Estimated by a model fitted to DFT

| Compound | Symmetry | System | Theory | Remark | Result |
|---|---|---|---|---|---|
| GaN | - | O_i–In_Ga center | ML-predicted HSE06 | shallow levels aren't counted | charge-state transition level (+1/0) referenced to the VBM 0.38 eV |
| 4H-SiC | - | Na_i–N_i center | surrogate HSE06 | shallow levels aren't counted | charge-state transition level (+1/0) referenced to the VBM 1.28 eV |
| monoclinic ZrO2 | P21/c | N on O's site next to interstitial Li | ML-predicted HSE06 | - | E_bind for Fermi level at the host's own trapped hole's level (positive if bound) -0.24 eV |
| ZnO | - | Mg_Zn–Ga_Zn center | ML-estimated HSE06 | - | E_bind for neutral pair from neutral constituents (positive if bound) -0.02 eV |
| ZnSe | - | Li_Zn–Ge_Zn center | estimated HSE06 | - | E_bind for EF at the CBM (positive if bound) 0.14 eV |
| alpha-quartz SiO2 | P3221 | Y on Si's site next to Zr on Si's site | ML-estimated HSE06 | - | E_bind for Y_Si[−1] + Zr_Si[0] ⇌ (Y_Si–Zr_Si)[−1] (positive if bound) -0.08 eV |
| 2H-MoS2 | - | Ta_Mo–Sr_Mo center | ML-estimated HSE06 | - | E_bind for neutral pair from neutral constituents (positive if bound) 0.52 eV |
| monoclinic HfO2 | #14 | Sc_Hf–Re_Hf center | ML-predicted HSE06 | shallow levels aren't counted | charge-state transition level (−1/−2) referenced to the VBM 5.05 eV |
| β-Ga2O3 | - | Cl_i–Ti_Ga center | estimated HSE06 | shallow levels aren't counted | acceptor ionization energy (0/−1) 4.07 eV |
| α-Al2O3 | #167 | Cu_i–Cl_O center | ML-predicted HSE06 | - | E_bind for Cl_O[+1] + Cu_i[+1] ⇌ (Cl_O–Cu_i)[+2] (positive if bound) -0.01 eV |
| HfZrO4 | #7 | Ti_Hf–B_Hf center, alloy with ordered site occupancy | ML-predicted HSE06 | - | E_bind for B_Hf[−2] + Ti_Hf[−2] ⇌ (B_Hf–Ti_Hf)[−4] (positive if bound) -0.14 eV |
| InGaZnO4 | P2/m | La on Ga's site next to interstitial O, an ordered alloy | surrogate HSE06 | - | E_bind for neutral pair from neutral constituents (positive if bound) 0.27 eV |
| InP | - | B_In–As_P center | surrogate HSE06 | - | E_bind for EF at the VBM (positive if bound) 0.16 eV |
| InGaAs2 | P-4m2 | Li migration by the interstitial mechanism, ordered zinc-blende, charge +1 | ML-estimated HSE06 | - | migration barrier 0.46 eV |
| CdTe | - | O_i–F_i center | ML-estimated HSE06 | - | E_bind for F_i[+1] + O_i[0] ⇌ (F_i–O_i)[+1] (positive if bound) 0.38 eV |
| AlN | - | V_N–In_Al center | surrogate HSE06 | shallow levels aren't counted | charge-state transition level (+3/+2) referenced to the VBM 0.52 eV |
| Si | - | iron diffusing interstitially, q = +3 | ML-predicted HSE06 | - | migration barrier 0.93 eV |
| cubic diamond (C) | - | O_i–S_C center | surrogate HSE06 | - | E_bind for S_C[+2] + O_i[0] ⇌ (S_C–O_i)[+2] (positive if bound) 0.27 eV |
| h-BN | P63/mmc | Be on B's site next to interstitial Li | ML-estimated HSE06 | - | E_bind for neutral pair from neutral constituents (positive if bound) 6.03 eV |
| bixbyite In2O3 | - | Zn_In–Be_In center | ML-HSE06 | - | E_bind for Be_In[−1] + Zn_In[−1] ⇌ (Be_In–Zn_In)[−2] (positive if bound) -0.28 eV |
| β-Si3N4 | #176 | V_N-mediated C_N diffusion, q = +2 | ML-r2SCAN | - | migration barrier 4.02 eV |
| anatase TiO2 | #141 | gold diffusing interstitially, q = +2 | surrogate HSE06 | - | migration barrier 1.36 eV |
| HfSiO4 | #141 | F_i–Te_O center | surrogate HSE06 | - | E_bind for Te_O[+2] + F_i[+1] ⇌ (Te_O–F_i)[+3] (positive if bound) 3.08 eV |
| rock-salt TiC | #225 | V_Ti-mediated Te_Ti diffusion | ML-r2SCAN | - | migration barrier 5.27 eV |